Throughout this document, values are a machine-learned model's estimates of what the named functional would produce, not calculations or measurements. Some random noise has been added.

Evaluating the neutral complex binding energy for F on the Se sublattice in the first coordination shell of Si occupying one Se site in monolayer WSe2 with ML-predicted HSE06 gives about 1.64 eV.
If ML-predicted HSE06 is used for 3C-SiC with Co at a site normally held by Si sitting right next to substitutional Cl on the C site, the resulting neutral-pair binding energy (positive when the pair is more stable than its separate neutral parts) is 3.7 eV.
Going by ML-predicted HSE06, the defect-defect binding energy for a single Nb interstitial adjacent to a single Fe interstitial in β-Ga2O3 (remark: all defects neutral) should be about 0.0 eV.
If ML-predicted HSE06 is used for Sb at a site normally held by Al as a nearest neighbour of substitutional C on the N site in AlN (P63mc), the resulting pair binding energy (neutral charge states, negative if unbound) is 5.86 eV.
